Calculated results with some random noise added

We ran approximate HSE06 on F on C's site next to Mg on Si's site in 4H-SiC and found that its E_C − ε(+1/-1) is 1.41 eV.

When the Sc_Hf-Ti_Hf complex in HfO2 (Pca21) is calculated with approximate HSE06 (remark: the host may rearrange around Sc_Hf–Ti_Hf(+1)), the depth of the +1/0 level below the CBM is 5.23 eV.

When C on O's site next to Zr on Si's site in alpha-quartz SiO2 (P3221) is calculated with approximate HSE06 (remark: C_O–Zr_Si(-1) has rearranged away from the named sites), the energy of the 0/-1 transition below the conduction band bottom is 3.93 eV.

We ran approximate HSE06 on C on N's site next to Si on Ga's site in wurtzite GaN (P63mc) and found that its energy of the +1/0 transition below the conduction band bottom is 3.22 eV.

We ran approximate HSE06 on a V_Be vacancy in wurtzite BeO and found that its depth of the 0/-1 level below the CBM is 7.76 eV.